Learned estimates of DFT results for possibly hypothetical materials (not simulated directly):

We ran ML-r²SCAN on orthorhombic PbMgF4 (110) in Cmcm (from the bulk band edges) and found that its E_vac − E_VBM is 7.42 eV.